Machine-learning estimates, not calculations

Q: What does ML-r2SCAN+rVV10 give for a film of rutile-type RuO$_2$(100) on orthorhombic PtSi(100)?
A: The work per unit area to separate the interface into two free surfaces is 2.34 J/m².

Task: estimate the ML-r2SCAN+rVV10 result for Fm-3m Co(110) on P42/mnm RuIn3(101) (remark: this method failed a lab check: work of separation).
Answer: work per unit area to separate the interface into two free surfaces 2.7 J/m²